Estimates, from a fitted model

# ML-estimated fundamental band gap [eV]; ML-estimated Young's modulus [GPa]; ML-estimated coefficient of linear thermal expansion [10⁻⁶/K]
Ca3Y4Ga6S18, 3.0, 68, 11
Mn0.06Zn0.94Te (F-43m, No. 216), 2.3, 57, 8
Ga1.46Fe0.54O3, 2.7, 228, 9
NdAsOTe2, 0.77, 58, 16
SiAgSO3F3, 4.9, 31.1, 21
Al0.3Ga0.7AgSe2, 2.0, 48.7, 6.8
Si0.026Ge0.966Ba0.006Sn0.002, 0.68, 106, 7.3
Na2CaNb4O12 (P4/nbm, No. 125), 3.6, 163, 11